## ordered Mg<sub>0.5</sub>Cd<sub>0.5</sub>SnPb<sub>2</sub>Se<sub>4</sub> (I-42m)
ML-GGA-PBEsol results
G-modulus: 18.4 GPa

## Cr2Co13Si4 (Cm)
ML-r²SCAN results
G-modulus: 105 GPa